# Approximate values from a learned model for possibly hypothetical materials

When melt-quenched amorphous Ge19Sb17Si6Se14Te44 is calculated with ML-r2SCAN+D3 (remark: a learned potential made the glass), the formation energy is -0.02 eV/atom.